Properties predicted by machine learning for known or invented materials (not simulated directly).

Crystal & Space group & Method & Remark & Predicted bandgap energy [eV] \\
\hline
YAlIn2S6 & Pna21, #33 & ML-r2SCAN+rVV10 & - & 2.41 \\
Mg4TeSe3S3 & P-1, #2 & ML-r2SCAN+rVV10 & - & 1.39 \\
LaZn8Ga2Ni6Rh3 & P4/mbm, #127 & ML-r2SCAN+rVV10 & - & 0.00 \\
Rb6Ho21S34Cl & C2/m, #12 & ML-r2SCAN+rVV10 & 4f levels left out & 2.07 \\
Co2NiIrAl4 & R-3m, #166 & ML-r2SCAN & - & 0.00 \\
HfTa2Ge3S6 & P-6m2, #187 & ML-r2SCAN & - & 0.00 \\
Ba2In2Ga2Si3Pd & P4/nmm, #129 & ML-r2SCAN & - & 0.00 \\
TaNb3AlV3Fe7 & Pm & ML-r2SCAN & - & 0.00 \\
CoPd4Pt4 & I4/mmm, #139 & ML-r2SCAN & - & 0.00 \\
SrCa12LaAlCu & P3m1, #156 & ML-r2SCAN & - & 0.00 \\
SrNi5P2 & R-3m, #166 & ML-r2SCAN & - & 0.00 \\
Sm2Au2W3O12(SO4) & P1 & ML-r2SCAN+rVV10 & 4f levels left out & 2.23 \\